Throughout this document, values are a machine-learned model's estimates of what the named functional would produce, not calculations or measurements. Some random noise has been added.

Within surrogate HSE06, the interstitial-to-cluster binding energy for an interstitial gold atom attached to the dopant-decorated vacancy BiV in diamond cubic Si (Fd-3m) (remark: all defects neutral) comes to 4.8 eV.
The relaxed adhesion energy (work per area to split the interface, minimized over which surface keeps the impurity) for an overlayer of Ti(0001) on SnO₂(110) with 2.3 atoms/nm² of titanium at the buried interface (remark: this method failed a lab check: a work of adhesion's change between two substrates), according to surrogate r²SCAN+rVV10, is 6.45 J m-2.
The relaxed adhesion energy (work per area to split the interface, minimized over which surface keeps the impurity) that surrogate r²SCAN+rVV10 assigns to the Tl(0001)/CoSi(001) boundary decorated with zirconium at an areal density of 11.5 nm^-2 (remark: this method has passed no lab check, and failed one on pairs that react) is 2.21 J m-2.
The surrogate r²SCAN number for the bulk-to-interface segregation energy of iron at an interstitial site sitting between the ErSi film and the Si(110) surface (remark: an idealized interface) is -2.2 eV.
If you need the complex binding energy for neutral defects (isolated defects minus complex) for the complex formed by a sulfur substitutional on nitrogen and an arsenic substitutional on nitrogen in h-boron nitride (P63/mmc, hexagonal), surrogate HSE06 gives 1.4 eV.
Surrogate r²SCAN+rVV10 work of separation (relaxed, with the impurity staying on whichever surface gives the lower energy) for Ag(111) bonded to α-cristobalite-type SiO₂(101) with chlorine at a coverage of 1/2 ML in between (remark: this method failed a lab check: a work of adhesion's change between two substrates): 0.5 J m-2.
[surrogate r²SCAN] The work of separation for Ag(111) deposited over an amount of sulfur equivalent to 0.80 ML on TaN-ended Ta₂N(11-21) (remark: not checked against measurements) is 0.5 J m-2.
Within surrogate r²SCAN+rVV10, the work of adhesion (energy per area to part the interface into relaxed surfaces, leaving the impurity where the energy is lower) for Pb(111)/Ti-ended Ti₅Si₃(10-11) with silicon at an areal density of 2.5 nm^-2 between film and substrate (remark: this method has passed no lab check, and failed one on pairs that react) comes to about 1.7 J m-2.
Modelling the Au(111)/NaF(001) junction incorporating fluorine impurities at 9.6e14 cm⁻² (remark: this method failed a lab check: a work of adhesion's change between two substrates) with surrogate r²SCAN+rVV10, one finds that the relaxed separation work is about 0.7 J m-2.
The entry for interstitial Ag next to interstitial Hf in C (Fd-3m) records the surrogate HSE06 pair binding energy for neutral defects (energy released on pairing) as 5.1 eV.
Result for a vacancy whose nearest neighbours include two Te and two In in diamond-cubic Ge (Fd-3m) (remark: all defects neutral), surrogate HSE06 level, total vacancy-dopant binding energy: 6.39 eV.
For interstitial niobium where Mo (bcc) meets Ge(100) (remark: an idealized interface), we find the surrogate r²SCAN segregation energy to be -2.5 eV.
Next is MgF₂(110) covered first with titanium at a dose of 5.1e14 cm^-2 and then with NiAl(110) (remark: this method failed a lab check: a work of adhesion's change between two substrates), where surrogate r²SCAN+rVV10 puts the relaxed separation energy per unit area at about 1.0 J m-2.
